Q: What does ML-r²SCAN give for La$_2$Pt$_3$Sn$_2$ (space group R3m)?
A: The real permittivity ε′ at 633 nm is 0.

Q: What does ML-r²SCAN give for Zn$_7$Ga$_{21}$Co$_{21}$Ni$_3$Sn (space group Pmm2)?
A: The real permittivity ε′ at 633 nm is 0.

Q: What does ML-r²SCAN give for Ca$_2$PtCu$_6$Fe (space group R-3m)?
A: The real permittivity ε′ at 633 nm is -7.

Q: What does ML-r²SCAN give for Ta$_5$Mg$_2$Pt$_2$Zr (space group C2/m)?
A: The real permittivity ε′ at 633 nm is -2.

Task: estimate the ML-r²SCAN result for Sc2Ni6Bi7Ir6 (space group P4/mbm).
Answer: real permittivity ε′ at 633 nm 0

Q: What does ML-r²SCAN give for MnSb$_2$PIr$_2$Ru$_2$ (space group P6$_3$mc)?
A: The real permittivity ε′ at 633 nm is 8.

Task: estimate the ML-r²SCAN result for In$_{10}$Si$_2$MoPd$_7$Au$_{12}$ (space group P4/nmm).
Answer: real permittivity ε′ at 633 nm -12

Task: estimate the ML-r²SCAN result for MgAu8Ga2 (space group P-1).
Answer: real permittivity ε′ at 633 nm -17

Task: estimate the ML-r²SCAN result for HfMnCo$_2$B$_2$ (space group P6/mmm).
Answer: real permittivity ε′ at 633 nm 2

Task: estimate the ML-r²SCAN result for Ca$_2$PdCu$_3$Si$_4$ (space group P-4m2).
Answer: real permittivity ε′ at 633 nm -10

Task: estimate the ML-r²SCAN result for AlZn$_2$Nb$_8$ (space group C2/m).
Answer: real permittivity ε′ at 633 nm -4

Task: estimate the ML-r²SCAN result for BaTe$_3$ (barium tritelluride) (space group Pmmm).
Answer: real permittivity ε′ at 633 nm 1